1. Sn₃GeTeS₃ (Pmn2₁), P-for-S substitution (PS): ML-r2SCAN+rVV10, against HSE06's band edges depth of the defect's deepest level from the nearer band edge 0.158 eV
2. La4N2Te2S (C2/m), As on S's site: ML-r2SCAN, against HSE06's band edges depth of the defect's deepest level from the nearer band edge 0.386 eV